compound; symmetry; functional; G-modulus [GPa]
ErSc4SbAs4; I4/m, #87; ML-r2SCAN; 54